At the ML-r²SCAN level, amorphous (HfO2)0.693(Y2O3)0.307 (remark: a learned potential made the glass) shows a static dielectric constant of 19.3.
According to ML-r²SCAN, amorphous Si0.72B0.14Zr0.14O0.77N0.77 (remark: a learned potential made the glass) has a static dielectric constant of 7.8.